Values estimated by a neural network for possibly hypothetical materials (not calculations):

Compound; Symmetry; Case; Theory; Remark; Result
Ti2TaC2; C2/m; (311) surface; an ML model of the study of adsorption in HSE06+D4 (starting from r²SCAN's structures); -; ΔE_ads of O (HSE06-D4) -3.10 eV
germanium–Ga₀.₆₂₅In₀.₃₇₅P heterointerface, coherently strained to (001)-oriented GaAs; -; -; ML-HSE06 + spin-orbit coupling; this method failed a lab check; CBO (second layer relative to the first layer) 0.25 eV
Al(111) on LaGaO3(010) (orthorhombic perovskite structure); -; -; ML-r²SCAN+rVV10 with HSE06 band edges; -; φBn 1.93 eV
TaPd₄Pt₄; I4/mmm, #139; (112) surface plane; ML-DFT-r2SCAN; -; work function 4.88 eV
ruthenium aluminide (110) grown on Mo₅Ge₃(110), lattice match 3; -; -; ML-r²SCAN+rVV10; this method failed a lab check; work of separation 4.33 J m⁻²
C₂₀H₁₃ClO₂S; P1̄, #2; migration of the chlorine vacancy, ion charge: -1, path: the easiest; ML-r²SCAN+rVV10 on a learned potential's paths; -; migration barrier 1.04 eV
LaTaPd₂; I4/mmm, #139; interchange of one Pd atom and one Ta atom, charge: 0; ML-DFT-r2SCAN; -; site-exchange energy for two neighboring atoms 1.08 eV
ScSiAs; P4/nmm, #129; (001) surface plane; ML-DFT-r2SCAN; -; work function 5.18 eV